At the ML-r2SCAN level, amorphous La$_{2}$O$_{3}$-ZrO$_{2}$-Al$_{2}$O$_{3}$-TiO$_{2}$ (30.5 mol% ZrO$_{2}$, 16.8 mol% TiO$_{2}$ and 9.9 mol% Al$_{2}$O$_{3}$, balance La$_{2}$O$_{3}$) (remark: a learned potential made the glass) shows a zero-frequency dielectric constant of 23.0. At the ML-r2SCAN level, amorphous Zn48Sn21Co17Al14 oxide (remark: a learned potential made the glass) shows a zero-frequency dielectric constant of 13.1. At the ML-r2SCAN level, amorphous Hf$_{0.71}$La$_{0.29}$O$_{x}$N$_{y}$ (N/(N+O) = 0.41) (remark: a learned potential made the glass) shows a zero-frequency dielectric constant of 24.3. At the ML-r2SCAN level, amorphous Ge64Si23Y13 oxide (remark: a learned potential made the glass) shows a zero-frequency dielectric constant of 7.03.